These calculated values have been blurred a little, so none is exact.

Result for the Ti-Be pair (Ti$_\text{Ga}$–Be$_\text{Ga}$) in monoclinic gallium oxide, approximate r2SCAN meta-GGA level, binding energy E$_{b}$ ((Be$_\text{Ga}$-Ti$_\text{Ga}$)$^{×}$ from Be$_\text{Ga}$′ + Ti$_\text{Ga}^{•}$, positive = bound): about 0.41 eV.
For In on Cd's site next to a vacancy of Te in zinc-blende CdTe (F-43m), we find the approximate r2SCAN meta-GGA binding energy E$_{b}$ ((In$_\text{Cd}$-Va$_\text{Te}$)$^{•••}$ from In$_\text{Cd}^{•}$ + Va$_\text{Te}^{••}$, positive = bound) to be about -1.27 eV.
The approximate r2SCAN meta-GGA binding energy E$_{b}$ ((Cl$_\text{C}$-Va$_\text{Si}$)$^{×}$ from Cl$_\text{C}^{•}$ + Va$_\text{Si}$′, positive = bound) for the vacancy-Cl pair (Va$_\text{Si}$–Cl$_\text{C}$) in 4H-silicon carbide (P6$_{3}$mc) (remark: v_Si can rearrange into a lower defect) is about 5.72 eV.
With exchange and correlation described by approximate HSE06 hybrid DFT, the binding energy E$_{b}$ ((Va$_\text{Si}$-H$_\text{i}$)′′ from Va$_\text{Si}$′′′ + H$_\text{i}^{•}$, positive = bound) for the H-vacancy pair (H$_\text{i}$–Va$_\text{Si}$) in α-quartz silica (P3$_{2}$21) (remark: v_Si(-3) may not be converged) is 5.77 eV.
The predicted binding energy E$_{b}$ ((Se$_\text{P}$-Va$_\text{P}$)$^{••}$ from Se$_\text{P}^{•}$ + Va$_\text{P}^{•}$, positive = bound) for the vacancy-Se pair (Va$_\text{P}$–Se$_\text{P}$) in indium phosphide, using approximate HSE06 hybrid DFT, is -0.53 eV.
In approximate PBE0, the binding energy E$_{b}$ ((Hf$_\text{La}$-N$_\text{O}$)′′ from Hf$_\text{La}$′ + N$_\text{O}$′, positive = bound) associated with Hf on La's site next to N on O's site in hexagonal La2O3 (P-3m1) is about 0.65 eV.
The binding energy E$_{b}$ ((Mg$_\text{Sc}$-H$_\text{i}$)′′ from Mg$_\text{Sc}$′ + H$_\text{i}$′, positive = bound) obtained with approximate r2SCAN meta-GGA for the H-Mg pair (H$_\text{i}$–Mg$_\text{Sc}$) in bixbyite scandium oxide is about -0.21 eV.
Going by approximate PBE0, the binding energy E$_{b}$ ((Va$_\text{Ca}$-F$_\text{i}$)$^{×}$ from Va$_\text{Ca}^{×}$ + F$_\text{i}^{×}$, positive = bound) for a vacancy of Ca next to interstitial F in CaF2 (Fm-3m) (remark: the host may rearrange around v_Ca(0)) should be about 0.65 eV.
